Estimates, from a fitted model

A: MnU<sub>3</sub>H<sub>7</sub>ClO<sub>6</sub> has an ML-estimated volume per atom of 11.13 Å³.